## Zr2TiPd (space group Cmcm)
ML-DFT (r2SCAN) results
enthalpy of formation: -0.3 eV/atom

## Y2Al3Ag2SbPd2 (space group Fmm2)
ML-DFT (r2SCAN) results
enthalpy of formation: -0.6 eV/atom